At the ML-DFT (r2SCAN) level, BaNO2Pu (P4/mmm) shows an elastic shear modulus of 67 GPa.